Source of all values: a machine-learned model estimating the named method's output, not calculations or measurements. Some random noise has been added.

For NiAl(110) on Ta-ended Ta2B(001) (CuAl2 structure) with Mn impurities at 3.0e14 cm⁻² where the two meet (remark: this method has passed no lab check, and failed one on pairs that react), the work of separation after relaxation at the ML-estimated r2SCAN+rVV10 level of theory is about 3.74 J/m².
When an overlayer of Zn(0001) on V-ended A15-type V3Si(111) with Ti at 1/3 monolayer coverage at the buried interface (remark: not checked against measurements) is treated with ML-estimated r2SCAN, the interfacial work of separation is 2.9 J/m².
The ML-estimated r2SCAN+rVV10 functional places the relaxed separation energy per unit area for Cr(110) on Ta-ended TaN(0001) (tungsten carbide structure) with O at 2.7 atoms per nm² between them (remark: this method has passed no lab check, and failed one on pairs that react) at 4.2 J/m².
The value we adopt for the ML-estimated r2SCAN+rVV10 relaxed adhesion energy (work per area to split the interface, minimized over which surface keeps the impurity) of the Pd(111)/WC-ended W2C(110) (ζ-Fe2N structure) interface with C impurities at 1.0e15 cm⁻² (remark: this method has passed no lab check, and failed one on pairs that react) is 2.66 J/m².
At the ML-estimated r2SCAN level, the separation energy per unit area (after relaxation, impurity kept on the side that minimizes the energy) for Pt(001) on WO3(001) (monoclinic tungsten trioxide structure) with S at 1/4 monolayer coverage between them (remark: not checked against measurements) is 0.03 J/m2.
